Properties predicted by machine learning for possibly hypothetical materials (not first-principles results):

Task: estimate the ML-r2SCAN+rVV10 result for I4mm Pb2ZrTiO6(110) [perovskite (100)] on R-3c LaAlO3(01-12) (remark: this method failed a lab check).
Answer: ideal work of separation (W_sep) 2.22 J/m²